A fitted model's guesses for possibly hypothetical materials.

ML-r²SCAN+rVV10 predicts that the CrB-structured VB(101)–Pt(111) interface (remark: this method failed a lab check) has a work of separation of 4.62 J m-2. ML-r²SCAN+rVV10 gives the lithiophosphate-structured Li3PO4(110)–Pt(001) interface (remark: this method failed a lab check) a work of separation of 0.68 J m-2.